Surrogate-model predictions

Compound  Case  Functional  Migration barrier [eV]
bixbyite scandia  Zr hopping between interstitial positions, q = +4  ML-HSE06 hybrid DFT  2.32